Estimates, from a fitted model

Take the ML-estimated lattice contribution to the thermal conductivity of Ir5In2Sb6 to be 9 W/(m K).
Take the ML-estimated lattice contribution to the thermal conductivity of InCu₀.₇Ag₀.₃Te₂ to be 2.4 W/(m K).